Within ML-r²SCAN, Ba2Mg15Ag2 in P1 is found to have a DOS(E<sub>F</sub>) of 0.52 per eV per atom. Within ML-r²SCAN, YbCuSb2 in Pmm2 is found to have a solar absorptance at zero transmittance of 40 %. Within ML-r²SCAN, AlFeIrAs<sub>2</sub> in I-4m2 is found to have a stiffness coefficient c<sub>11</sub> of 174 GPa. Ca<sub>2</sub>BiAlO<sub>5</sub> in Cmc2<sub>1</sub> was studied in ML-r²SCAN shifted to the HSE06 gap, where its long-wavelength refractive index equals 2.1. Within ML-r²SCAN, Sr<sub>8</sub>Ge<sub>3</sub>Pd<sub>8</sub>Pt in R3m is found to have a reflectance at 633 nm of 49 %. Within ML-r²SCAN+rVV10 with HSE06 band edges, F on S's site in HgS in P63mc (in the growth that favours it most) (remark: further charges may be stable) is found to have an E<sub>f</sub>(q = 0, E<sub>F</sub> = E<sub>VBM</sub>) of 0.6 eV. SrAg<sub>2</sub>SnSe<sub>3</sub>S in P1 was studied in ML-r²SCAN+rVV10 and r²SCAN, where its maximum thickness-mode electromechanical coupling coefficient k_t² equals 1.4 %. Within ML-r²SCAN, Ca<sub>5</sub>LaMg<sub>6</sub> in Immm is found to have a reflectance at 450 nm of 56 %.